Estimates, from a fitted model

For each compound: ML-estimated elastic constant C33 [gigapascals]; ML-estimated thermal conductivity k [W/m·K]; ML-estimated melting point T_m [kelvins]
CeTi2In2, 120 5.1 1560
Al0.83Y0.17N, 290 4.73 2279
ScAsS4, 51 2.66 1036
Ni4OF6, 210 5.7 1563
La1.4Sr0.6CuO4, 240 2.80 1837
GdAu3 (P6_3/mmc), 160 29.6 1576
Cs3Ga2I9, 21 0.404 697
Ga7In4N11, 310 33.5 1868